{"formula": "(110) GaBeZnCuS4 surface", "sg": "P2221, orthorhombic", "case": "from the bulk band edges", "xc": "ML-r2SCAN+rVV10", "ionization potential [eV]": 5.62}
{"formula": "amorphous Al2Mg2O5/SiGe stack", "xc": "ML-r2SCAN with hybrid band edges", "remark": "a learned potential made the glass; this method failed a lab check", "conduction-band offset ΔEc (Al2Mg2O5 minus SiGe) [eV]": 2.01}
{"formula": "Ga2Sc5C3", "sg": "R-3m, rhombohedral", "xc": "ML-r2SCAN", "formation enthalpy [eV/atom]": -0.65}
{"formula": "Be2GeSiP4", "sg": "P-1, triclinic", "case": "Na on the Be site, growth conditions giving the lowest defect formation energy", "xc": "ML-r2SCAN with HSE06 band edges", "remark": "further charges may be stable", "formation energy for EF in the middle of the band gap [eV]": 2.19}
{"formula": "AlTl3Sb2Te2Se4", "sg": "P-3m1, trigonal", "xc": "ML-r2SCAN", "ε(0)": 104}
{"formula": "Ho3WO7", "sg": "C2221", "xc": "ML-r2SCAN+U", "remark": "without LO-TO splitting", "highest Γ-point phonon frequency [cm^-1]": 858}
{"formula": "amorphous SiO2/HfO2 with an oxide layer of 75% Ba and 25% Yb", "xc": "ML-r2SCAN", "remark": "a learned potential made the glass; this method failed a lab check; the HfO2 is largely crystalline", "threshold voltage shift [V]": -1.164}
{"formula": "amorphous Sb18Ge22Se60", "xc": "ML-r2SCAN", "remark": "a learned potential made the glass", "static relative permittivity": 16.0}
{"formula": "RbVO(AsO4)I", "sg": "P4/nmm", "xc": "ML-r2SCAN", "formation enthalpy [eV/atom]": -1.83}
{"formula": "Si2Te3", "sg": "P1", "xc": "ML-r2SCAN", "mh* [m₀]": 1.53}
{"formula": "UAgBr6", "sg": "P-31m, trigonal", "xc": "ML-r2SCAN+rVV10", "mh* [m₀]": 2.74}
{"formula": "MgTiPt2", "sg": "P4/mmm", "case": "(001) surface", "xc": "ML-r2SCAN", "workfunction [eV]": 3.39}
{"formula": "SnAuTa", "sg": "F-43m, cubic", "xc": "ML-r2SCAN", "r2SCAN-calculated ε_inf": 23.8}
{"formula": "In6V10N", "sg": "P-31m, trigonal", "xc": "ML-r2SCAN", "shear modulus of elasticity [GPa]": 59}
{"formula": "Mg3GeBr8", "sg": "R-3m, rhombohedral", "xc": "ML-r2SCAN+U+rVV10", "mh* [m₀]": 1.78}
{"formula": "LaIrZnGe2", "sg": "I-4m2", "case": "(102) surface", "xc": "ML-RPBE", "RPBE ΔE_ads(*H) [eV]": -0.28}